Output of a DFT surrogate for known or invented materials (not calculations):

Nb₂Hf₃Ga [Pm] was studied in ML-DFT-r2SCAN, where its formation enthalpy equals -0.2 eV/atom.
silicon(IV) oxide (110) [Pa3̄] (from the bulk band edges) was studied in ML-DFT-r2SCAN, where its ionization potential equals 7.8 eV.
crystalline AlC in contact with amorphous ZrO₂ was studied in ML-DFT-r2SCAN (remark: a learned potential made the glass), where its unrelaxed W_sep equals 3.3 J/m2.
Within ML-DFT-HSE06, RbHg₄In₂Ga₃Se₆S₆ [P1] is found to have a predicted band gap of 1.9 eV.
Mn3(AsO4)2 [P21/c] was studied in ML-r2SCAN+U and HSE06, where its low-frequency dielectric constant equals 12.
Within ML-DFT-r2SCAN, Pb₃Te₄ [R3̄m] is found to have an intrinsic resistivity at 300 K of 84 μΩ-cm.
Within ML-r2SCAN+rVV10, non-crystalline La-Al-Ti-Y-O (cation ratio La:Al:Ti:Y = 37:35:17:11) (remark: a learned potential made the glass) is found to have a tensile modulus of 99 GPa.
bilayer CaHI was studied in ML-r2SCAN+rVV10 (remark: this method failed a lab check), where its reversible work of separation per unit interface area equals 0.23 J/m2.
the Ta(111)/single-layer antimonene contact was studied in ML-r2SCAN+rVV10 with HSE06 band edges (remark: this method failed a lab check), where its Schottky barrier to the conduction band equals 1.2 eV.
Within ML-r2SCAN with HSE06's shift, non-crystalline antimony-selenium-sulfur (27 at.% Sb, 37 at.% Se and 36 at.% S) (remark: a learned potential made the glass; this method failed a lab check) is found to have a predicted E_Tauc of 1.5 eV.
Within ML-DFT-r2SCAN, Ca₃La₄Mg₂ [C2/m] is found to have a predicted band gap of 0.0 eV.
BeSb2S3Cl2 [C2/m] was studied in ML-r2SCAN+rVV10, where its m_e* equals 0.5 m_e.